Surrogate-model predictions

bixbyite indium(III) oxide, N hopping between interstitial positions, 1- charge state; surrogate HSE06; migration barrier: 1.83 eV
zinc blende indium phosphide (#216), O-Fe pair (O(i)–Fe(In)); ML-predicted HSE06; binding energy (positive if they attract) (Fe_In(0) + O_i(0) → Fe_In–O_i(0)): 0.24 eV
B3 aluminum arsenide, Sn-In pair (Sn(Al)–In(Al)); estimated HSE06; binding energy (positive if they attract) (between neutral defects): -0.01 eV
zinc-blende GaAs (F-43m), Ba on Ga's site next to O on As's site; ML-HSE06; binding energy (positive if they attract) (Fermi level at the conduction band's bottom): 1.27 eV
wurtzite aluminum nitride, N-Al pair (N(i)–Al(i)); ML-HSE06 (remark: shallow levels aren't counted); transition level above valence band (+3/+2): 0.04 eV
wurtzite zinc oxide, Cu-C pair (Cu(Zn)–C(O)); estimated HSE06; binding energy (positive if they attract) (C_O(-1) + Cu_Zn(0) → C_O–Cu_Zn(-1)): 0.69 eV
4H-silicon carbide, diffusion of the Mo(Si)-Va(Si) complex, 1- charge state; ML-r²SCAN; migration barrier: 3.88 eV
monoclinic HZO (#7), H-Te pair (H(i)–Te(O)), alloy in an ordered configuration; estimated HSE06; binding energy (positive if they attract) (Te_O(+2) + H_i(+1) → Te_O–H_i(+3)): 0.09 eV
α-quartz silica, Br hopping between interstitial positions, 1+ charge state; ML-estimated r²SCAN; migration barrier: 0.42 eV
zircon (ZrSiO4), vacancy-Zn pair (Va(Si)–Zn(Si)); estimated HSE06 (remark: shallow levels aren't counted); transition level above valence band (0/-1): 1.68 eV
argutite (germania), Mn-P pair (Mn(i)–P(Ge)); ML-estimated HSE06; binding energy (positive if they attract) (P_Ge(-1) + Mn_i(0) → P_Ge–Mn_i(-1)): 1.38 eV
theta-aluminum oxide, Co-Te pair (Co(i)–Te(O)); estimated HSE06; binding energy (positive if they attract) (Te_O(+2) + Co_i(+2) → Te_O–Co_i(+4)): -1.14 eV